ML-DFT-r2SCAN predicts that BaPd3Hf4O12 (space group #204) has a hole effective mass of 4.9 m₀.

ML-DFT-r2SCAN gives KReF6 (space group R-3m) a hole effective mass of 16.7 m₀.

ML-DFT-r2SCAN gives Cs2Hf(BO3)2 (space group #166) a hole effective mass of 2.00 m₀.

ML-DFT-r2SCAN predicts that ZnBe2N2 (space group Cmc21) has a hole effective mass of 1.05 m₀.

ML-r2SCAN+rVV10 predicts that Rb3ITe3 (space group #144) has a hole effective mass of 3.5 m₀.

ML-DFT-r2SCAN predicts that Mg3WO6 (space group #146) has a hole effective mass of 3.4 m₀.

ML-r2SCAN+rVV10 gives FrTl5Br6 (space group C2/c) a hole effective mass of 0.97 m₀.

ML-r2SCAN+rVV10 gives C16H18OS (space group #2) a hole effective mass of 8.5 m₀.

ML-r2SCAN+rVV10 predicts that C9H13N5O6 (space group #2) has a hole effective mass of 11.1 m₀.

ML-DFT-r2SCAN predicts that Sr2VO4(OH) (space group Cm) has a hole effective mass of 5.9 m₀.

ML-r2SCAN+U gives Sr3IrF9 (space group #62) a hole effective mass of 27.0 m₀.

ML-r2SCAN+rVV10 predicts that C14H8O2 (space group #14) has a hole effective mass of 4.8 m₀.